# Predictions of a model fitted to DFT for materials that may not exist (not simulated directly)

[ML-r2SCAN+rVV10] orthorhombic MoO3(100) deposited on hexagonal ZnO(11-20) (remark: this method failed a lab check): ideal work of separation = 0.41 J/m2
[ML-r2SCAN+rVV10] hexagonal CdSe(10-10) deposited on antiperovskite Na3OCl(110) (remark: this method failed a lab check): ideal work of separation = 0.76 J/m2
[ML-r2SCAN+rVV10] cubic CoAl2O4(110) deposited on tetragonal MgF2(100) (remark: this method failed a lab check): ideal work of separation = 1.59 J/m2
[ML-r2SCAN+rVV10] trigonal Se(10-10) deposited on cubic SrZrO3(100) (remark: this method failed a lab check): ideal work of separation = 0.55 J/m2
[ML-r2SCAN+rVV10] cubic AlP(110) deposited on tetragonal HfO2(001) (remark: this method failed a lab check): ideal work of separation = 1.27 J/m2
[ML-r2SCAN+rVV10] hexagonal Ti(10-10) deposited on cuprite Cu2O(110) (remark: this method failed a lab check): ideal work of separation = 5.49 J/m2
[ML-r2SCAN+rVV10] Fm-3m Rb2Se(111) on Pm-3m PrMg(100) (remark: this method failed a lab check): ideal work of separation = 0.61 J/m2
[ML-r2SCAN+rVV10] orthorhombic PbO(100) deposited on rock-salt LiF(100) (remark: this method failed a lab check): ideal work of separation = 0.25 J/m2